The (20-1) facet of ruthenium diarsenide (C2/m) was studied in an ML model of the study of adsorption in HSE06 (starting from r2SCAN+rVV10's structures), where its adsorption energy of CO by HSE06 equals -1.5 eV.
Na6Zr11Te6N6O17 (Amm2) was studied in ML-DFT-r2SCAN, where its estimated band gap equals 0.2 eV.
Within ML-r2SCAN+rVV10, trigonal Sc2C (0001) deposited on cubic CaF2 (111), coincidence cell 2 (remark: this method failed a lab check) is found to have a work of separation of 0.8 J/m².
Within ML-r2SCAN+rVV10 with HSE06 band edges, Te on Ge's site in Ge3TeS2 (P3m1) (in the growth that favours it most) (remark: further charges may be stable) is found to have a formation energy with Fermi level in mid gap of 1.2 eV.